At the ML-r²SCAN level, θ-aluminum trifluoride shows a static k value of 4.8.
At the ML-r²SCAN and r²SCAN+rVV10 level, Zn4Te3S (space group P212121, orthorhombic) shows a static k value of 10.
At the ML-r²SCAN and r²SCAN+rVV10 level, In3Sb4IrS12 (space group R3m, rhombohedral) shows a static k value of 34.
At the ML-r²SCAN level, ZnNi2Se9O27 (space group P21/m) shows a static k value of 8.
According to ML-r²SCAN, ZrTl4S4 (space group P-421c, tetragonal) has a static k value of 22.
According to ML-r²SCAN and r²SCAN+rVV10, Dy2CaTe4 (space group P2/m, monoclinic) has a static k value of 15.
At the ML-HSE level, K7LiBi8C16O48 (space group R-3m) shows a static k value of 16.
According to ML-r²SCAN and HSE06, InPtF6 (space group I41, tetragonal) has a static k value of 5.8.
According to ML-r²SCAN, TiZr2Pb3O9 (space group Cm, monoclinic) has a static k value of 81.
At the ML-r²SCAN0 level, Pd2AgF5 (space group C2/m, monoclinic) shows a static k value of 5.8.
According to ML-PBE0, Sr3Si6O6C3N10 (space group P3, trigonal) has a static k value of 8.
At the ML-r²SCAN level, Mg3N2O8 (space group P21/c, monoclinic) shows a static k value of 5.4.
At the ML-r²SCAN+U and HSE06 level, NpPaMnO6 (space group C2/c, monoclinic) shows a static k value of 19.
According to ML-r²SCAN and r²SCAN+rVV10, CaBa3NaSiS4 (space group I-4, tetragonal) has a static k value of 13.
At the ML-r²SCAN and HSE06 level, Lu2Ge2O7 (lutetium digermanate) (space group P41212, tetragonal) shows a static k value of 10.
At the ML-r²SCAN level, AlMg2KS4 (space group Pmn21, orthorhombic) shows a static k value of 7.